Machine-learning estimates, not calculations

Calculations on Na(110) on YPO4(100) (zircon structure) with ML-r²SCAN+rVV10 (remark: this method failed a lab check: a work of adhesion's change between two substrates) yield a W_sep of 0.65 J/m².
Calculations on a film of hexagonal Tc (0001) on cubic ZnS (100) with ML-r²SCAN+rVV10 (remark: this method failed a lab check: work of separation) yield a W_sep of 2.25 J/m².
Calculations on a film of orthorhombic GeSe (100) on rhombohedral KErTe2 (10-14) with ML-r²SCAN+rVV10 yield a W_sep of 0.44 J/m².
With ML-r²SCAN+rVV10, we obtain for a film of bct In (101) on orthorhombic RuAs2 (010) (remark: this method failed a lab check: work of separation) a W_sep of 1.36 J/m².
Calculations on a film of β-Co (111) on hexagonal NbN (10-10) with ML-r²SCAN+rVV10 yield a W_sep of 3.1 J/m².
Calculations on Cmcm CrB(021) on P3121 BeF2(10-10) with ML-r²SCAN+rVV10 (remark: this method failed a lab check: work of separation) yield a W_sep of 0.79 J/m².
With ML-r²SCAN+rVV10, we obtain for a film of B2 TmTl (110) on tetragonal PdHg (101) a W_sep of 2.24 J/m².
Calculations on a film of body-centered cubic Li (100) on orthorhombic inverse perovskite Sr3SiO (010) with ML-r²SCAN+rVV10 (remark: this method failed a lab check: work of separation) yield a W_sep of 1.01 J/m².